Machine-learning estimates, not calculations

Task: estimate the ML-estimated r2SCAN+rVV10 result for CuPd(110) on SiC(110) (zinc blende structure) (remark: this method failed its lab check).
Answer: ideal work of separation 3.25 J/m2

Q: What does ML-estimated r2SCAN+rVV10 give for Fd-3m SrPd2(111) on Pm-3n V3Ge(110)?
A: The ideal work of separation is 2.74 J/m2.

Task: estimate the ML-estimated r2SCAN+rVV10 result for P63/mmc Ta2AlC(0001) on P4/mmm CoPt(001).
Answer: ideal work of separation 6.05 J/m2

Task: estimate the ML-estimated r2SCAN+rVV10 result for a HfGe2(010)/PtAs2(100) junction (remark: this method failed a lab check: work of separation).
Answer: ideal work of separation 2.33 J/m2

Q: What does ML-estimated r2SCAN+rVV10 give for a Cd(10-10)/YNi2(110) junction?
A: The ideal work of separation is 2.53 J/m2.

Task: estimate the ML-estimated r2SCAN+rVV10 result for Fm-3m Ca(110) on Fm-3m TiC(100).
Answer: ideal work of separation 1.42 J/m2

Q: What does ML-estimated r2SCAN+rVV10 give for Fm-3m HfO2(111) on P-3m1 La2O2S(0001)?
A: The ideal work of separation is 1.01 J/m2.

Task: estimate the ML-estimated r2SCAN+rVV10 result for C2/m MnPS3(001) on P-3m1 Ba5Nb4O15(0001).
Answer: ideal work of separation 0.38 J/m2

Q: What does ML-estimated r2SCAN+rVV10 give for a Ti6O(0001)/Mo2N(100) junction?
A: The ideal work of separation is 4.74 J/m2.

Task: estimate the ML-estimated r2SCAN+rVV10 result for a Ta6S(100)/PbO(100) junction (remark: this method failed a lab check: work of separation).
Answer: ideal work of separation 1.03 J/m2

Q: What does ML-estimated r2SCAN+rVV10 give for Fm-3m K2O(110) on Fm-3m CeO2(110)?
A: The ideal work of separation is 1.32 J/m2.

Task: estimate the ML-estimated r2SCAN+rVV10 result for a TiAl3(101)/HgIn(10-14) junction.
Answer: ideal work of separation 2.13 J/m2

Q: What does ML-estimated r2SCAN+rVV10 give for an IrGe(101)/MnPd(101) junction?
A: The ideal work of separation is 2.97 J/m2.

Task: estimate the ML-estimated r2SCAN+rVV10 result for a TlInTe2(100)/La2SiO5(010) junction.
Answer: ideal work of separation 0.48 J/m2

Q: What does ML-estimated r2SCAN+rVV10 give for Ir(111) on B-ended AlB2(0001) (aluminium diboride structure) (remark: this method has passed no lab check, and failed one on pairs that react)?
A: The ideal work of separation is 3.72 J/m2.

Task: estimate the ML-estimated r2SCAN+rVV10 result for Pm-3m LaPd3(100) on Pbam PbZrO3(001) (remark: this method failed a lab check: work of separation).
Answer: ideal work of separation 2.35 J/m2

Task: estimate the ML-estimated r2SCAN+rVV10 result for a LuS(100)/Rb2PtC2(10-10) junction (remark: this method failed a lab check: work of separation).
Answer: ideal work of separation 0.22 J/m2

Task: estimate the ML-estimated r2SCAN+rVV10 result for a NdHg(111)/CrBr3(0001) junction (remark: this method failed a lab check: work of separation).
Answer: ideal work of separation 0.97 J/m2

Q: What does ML-estimated r2SCAN+rVV10 give for a Cu2CdSnS4(001)/Cu3TaSe4(100) junction?
A: The ideal work of separation is 0.68 J/m2.

Task: estimate the ML-estimated r2SCAN+rVV10 result for P63/mmc V2AlC(0001) on P-3m1 CaMg2Sb2(0001) (remark: this method failed a lab check: work of separation).
Answer: ideal work of separation 2.25 J/m2

Q: What does ML-estimated r2SCAN+rVV10 give for P4/nmm CuMnAs(001) on Fm-3m LaMg3(100)?
A: The ideal work of separation is 2.61 J/m2.

Task: estimate the ML-estimated r2SCAN+rVV10 result for a LaMg2(100)/Cu(100) junction.
Answer: ideal work of separation 2.33 J/m2

Q: What does ML-estimated r2SCAN+rVV10 give for Fm-3m Al(111) on R-3m LiPb(10-11)?
A: The ideal work of separation is 1.08 J/m2.

Q: What does ML-estimated r2SCAN+rVV10 give for a Zr2Si(001)/Al(111) junction?
A: The ideal work of separation is 3.49 J/m2.

Q: What does ML-estimated r2SCAN+rVV10 give for P63/mmc Mg(0001) on P63/mmc Zr2N2S(0001) (remark: this method failed a lab check: work of separation)?
A: The ideal work of separation is 1.02 J/m2.

Q: What does ML-estimated r2SCAN+rVV10 give for Fm-3m Ag(110) on P-4m2 AlInP2(112) [zincblende (110)] (remark: this method failed a lab check: work of separation)?
A: The ideal work of separation is 1.33 J/m2.

Task: estimate the ML-estimated r2SCAN+rVV10 result for a K(110)/InSb(110) junction (remark: this method failed a lab check: work of separation).
Answer: ideal work of separation 0.79 J/m2

Task: estimate the ML-estimated r2SCAN+rVV10 result for a V5Si3(100)/BaNb4O6(001) junction.
Answer: ideal work of separation 2.42 J/m2

Q: What does ML-estimated r2SCAN+rVV10 give for a CaZnF4(101)/Ba2TiSi2O8(110) junction?
A: The ideal work of separation is 1.57 J/m2.

Q: What does ML-estimated r2SCAN+rVV10 give for a Cu2GeTe3(101)/DyH2(111) junction?
A: The ideal work of separation is 1.33 J/m2.

Q: What does ML-estimated r2SCAN+rVV10 give for a cubic CdSe(110)/Si3Ge(112) [diamond structure (110)] junction?
A: The ideal work of separation is 1.23 J/m2.

Q: What does ML-estimated r2SCAN+rVV10 give for Pnma YScO3(001) on F-43m SiGe(110)?
A: The ideal work of separation is 2.07 J/m2.